Crystal & Space group & Case & Functional & Remark & Result \\
\hline
monoclinic Ag1 O2 Sb1 & C2/c & - & ML-r2SCAN+rVV10 & - & formation energy from the elements -1.00 eV/atom \\
GaAs0.75Sb0.25/In0.0625Al0.25Ga0.6875As0.5P0.5 on GaAs(110) & - & - & ML-HSE06 + SOC & this method failed a lab check & band offset VBM(GaAs0.75Sb0.25) − VBM(In0.0625Al0.25Ga0.6875As0.5P0.5) 0.73 eV \\
hexagonal zirconium monoarsenide & P63/mmc & - & ML-r²SCAN & - & intrinsic resistivity at 300 K 37.8 μΩ-cm \\
tetragonal As2 Lu3 O12 P1(110) & P43 & from the bulk band edges & ML-HSE06 & - & ionization potential (IP) 8.50 eV \\
monoclinic Co2 Ge1 Mn1 Se4 & C2/c & - & ML-r²SCAN & - & compression modulus 63 GPa \\
tetragonal ordered Zr0.25Ti0.75O2 & I4/m & - & ML-r²SCAN & - & low-frequency dielectric constant 53.8 \\
Ge/Ga0.8125In0.1875P heterostructure grown on Si0.0625Ge0.9375(001) & - & - & ML-HSE06 + SOC & this method failed a lab check & band offset VBM(Ge) − VBM(In0.1875Ga0.8125P) 0.86 eV \\
β-wolfram & - & dilute limit of Ag doping & ML-r²SCAN & - & E_sol relative to the pure solute element 2.36 eV \\
orthorhombic Au3 Cs6 Lu2 O24 Pa4 & Pmmm & - & ML-r²SCAN & - & formation energy from the elements -2.40 eV/atom \\
amorphous Mg–Ga–B–O–N (29.5 at.% Mg, 13.2 at.% Ga, 8.1 at.% B, 24.6 at.% O and 24.6 at.% N) & - & - & ML-r2SCAN+rVV10 & a learned potential made the glass & density 3.44 g/cc \\
1L MoTe2 supported on VN(100) & - & - & ML-r2SCAN+rVV10 & - & unrelaxed work of separation W_sep 0.61 J m-2 \\
thortveitite-type In2Si2O7(010)/TiO2(110) (P42/mnm) interface & - & - & ML-r2SCAN+rVV10 with HSE06 band edges & - & band offset VBM(In2Si2O7) − VBM(TiO2) -0.09 eV \\
cubic SrO(100)/orthorhombic MgTe2O5(001) interface, lattice match 2 & - & - & ML-r2SCAN+rVV10 with HSE06 band edges & - & band offset VBM(SrO) − VBM(MgTe2O5) -0.67 eV \\
monoclinic S1 Se1 Si1 & P21/c & selenium-site carbon & ML-r2SCAN+rVV10 with HSE06 band edges & further charges may be stable & acceptor ionization energy (0/-) 1.74 eV \\
amorphous La60Te22Zr18 oxide & - & - & ML-r2SCAN with HSE06's shift & a learned potential made the glass; this method failed a lab check & predicted optical band gap Eg from the Tauc plot 4.00 eV \\
CaSnO3/KSb0.75Ta0.25O3 heterostructure grown on BiAlO3(001) & - & - & an ML model of a dielectric-dependent hybrid + SOC & this method failed a lab check & band offset CBM(KTa0.25Sb0.75O3) − CBM(CaSnO3) -1.48 eV \\